Estimates, from a fitted model

Columns: ML-estimated band-gap energy [electron volts]; ML-estimated formation enthalpy per atom [eV per atom]; ML-estimated volume per atom [Å³]
CrSe0.96O0.04Br = 1.29 -0.9 24
VHg2AgO4 [Pbam] = 2.10 -1.2 14.9
Pb0.71Ge0.29Se = 0.34 -0.44 27
Cs0.97Rb0.03GeI3 = 1.63 -0.9 43
Er0.85Pr0.15VO4 = 3.59 -3.2 13.5
Sn0.99Ge0.01Se [Pnma] = 0.88 -0.45 27
CsBaOsO3F [P-6m2] = 1.00 -2.3 18.5
Zn4C5N8 = 4.26 -0.06 13.7